1. triclinic BLi3P2S8 (space group No. 2): ML-r²SCAN static dielectric constant 6.6
2. CdVO3Br (space group Pnma): ML-r²SCAN static dielectric constant 11.6
3. orthorhombic AgBiFr2 (space group No. 63): ML-r²SCAN and r²SCAN+rVV10 static dielectric constant 12.2
4. orthorhombic ordered KTbZn0.4Cd0.6Te3 (space group No. 38): ML-r²SCAN and r²SCAN+rVV10 static dielectric constant 12.5
5. monoclinic GeO4Ta (space group No. 9): ML-r²SCAN and PBEsol+U static dielectric constant 28.8
6. triclinic C10H11NOS (space group No. 2): ML-r²SCAN static dielectric constant 4.03
7. monoclinic Co2CuF7 (space group No. 15): ML-r²SCAN static dielectric constant 8.5
8. monoclinic H3O8TiY3 (space group No. 11): ML-r²SCAN static dielectric constant 13.4
9. K2Er2B2TeO10 (space group P21/c): ML-r²SCAN static dielectric constant 9.3
10. trigonal AlH2MoO4 (space group No. 164): ML-r²SCAN+U static dielectric constant 8.5
11. rhombohedral LaO3Sc (space group No. 161): ML-r²SCAN static dielectric constant 34.1
12. Sr2At5Cl (space group C2/c): ML-r²SCANh static dielectric constant 11.5
13. monoclinic O14Sr5W3 (space group No. 9): ML-r²SCAN static dielectric constant 38.6
14. orthorhombic AlCuF5 (space group No. 20): ML-r²SCAN static dielectric constant 5.95
15. monoclinic AgBi2NbO6 (space group No. 14): ML-r²SCAN static dielectric constant 79
16. triclinic Na2Co(SeO4)2·2H2O (space group No. 2): ML-r²SCAN+U and HSE06 static dielectric constant 6.8